Estimates, from a fitted model

Columns: ML-estimated band gap [eV]; ML-estimated static permittivity
RbBiTe0.42S1.58: 0.91, 37.4
KAgS: 1.87, 11.0
Rb3Ta2AsS4.4Se6.6: 1.77, 9.5
LaAgTe2: 1.18, 18.1
Cd0.9Ni0.1Te: 1.20, 12.4
Sn3La2Se6: 0.82, 48.2
RuGe0.1As0.9S: 1.02, 24.4
Ba2ErTeO6: 4.10, 17.9
Cu0.045Li0.005TiS2: 0.64, 87
GeBi3YTe7: 0.30, 108
NaZr0.2Ti1.8BiO6: 3.38, 147
Cs2AgBiBr2.05I3.95: 2.03, 12.5
Sc0.9Cr0.1AgP2Se6: 1.34, 11.2
SeSPt (No. 164): 0.85, 18.6
Li2SnSe2.82S0.18: 2.03, 8.9
Tb1.4Nd0.6S3: 2.34, 18.6
EuLu1.02Dy0.98Se4: 1.62, 15.3
Fe1.02Te0.4Se0.6: 0.61, 15.6
RbI0.97Br0.03: 5.89, 4.78
Ag8O6Si: 1.72, 10.4
ordered AlAgSe1.5S0.5 (No. 5): 2.74, 8.1
Si2Ag2Pb3Se8: 1.59, 27.1
Y2MnIn2S7: 1.97, 15.4
Ho3Sc2Al3S12: 2.37, 15.2
EuZn1.6Cd0.4P2: 1.25, 17.9
CdSi0.8Ni0.2As2: 0.88, 18.5
CuNi0.94Zn0.06C4N4: 2.70, 4.24
Zn0.84Ca0.16O: 3.51, 9.2
LiBi(PS3)2: 1.94, 19.3
Rb3Ga3Si7Se20: 2.73, 9.2
IrF4: 1.27, 4.78
Be0.22Zn0.78O: 3.95, 8.1